Estimates, from a fitted model

compound | ML-estimated Debye temperature [K]
SrCu2P2 337
Li2Pt3Si 271
CdGeSO 229
ErAgAs2 249
K2NdAuS2O10 281
As5BGa4 366
YCr6Pt6 324
K4Zn2GeAs4 227